Estimates for ideal, clean interfaces

Compound & Theory & Interfacial work of separation [J m⁻²] \\
\hline
Pnma Sb2Se3(101) on R-3m KTbS2(10-14) & surrogate r2SCAN+rVV10 & 0.4 \\